ScNbO4 in P2/c, Zr on Sc's site by ML-HSE (remark: further charges may be stable) → transition level above valence band (+1/0) 4.48 eV
Cs2MgCdF6 in Pnnm, (101) surface by ML-r2SCAN+rVV10 → ionization potential 6.47 eV
platinum dibismuthide/F-terminated diamond (100) interface by ML-r2SCAN with HSE06 band edges (remark: this method failed a lab check) → electron barrier 1.22 eV
La2Pa2O7 in Fd-3m by ML-HSE → predicted band gap 0.44 eV
CsTlCdTe₃ in Cc by ML-r2SCAN+rVV10 → hole mass 0.80 m_e
Mg₁₃Se₇S₆ in P6₃ by ML-r²SCAN → predicted band gap 3.46 eV
H₂₅C₁₆SNO₃ in P2₁, (100)-oriented surface, from the bulk band edges by ML-r²SCAN → ionization potential 5.03 eV
wurtzite-stannite Cu₂MnGeS₄, germanium-on-manganese antisite defect (Ge_Mn) by ML-HSE (remark: further charges may be stable) → transition level above valence band (+1/0) 0.52 eV